crystalline W3ZrN4 electrode on amorphous HfSiO4, with 2 interfacial O atoms per nm² | ML-r²SCAN (remark: a learned potential made the glass) | unrelaxed work of separation: 1.3 J/m^2
YZn3In2 (P-3m1) | ML-GGA-PBEsol | modulus of rigidity: 27 GPa
Mg2ZrRh2 (Cmmm), (110) surface | ML-r²SCAN | surface energy γ: 1.4 J/m^2
P21/m NbSe3(001) on I41/a ZrGeO4(001) | ML-r²SCAN+rVV10 with HSE06 band edges (remark: this method failed a lab check) | ΦBn: 2.2 eV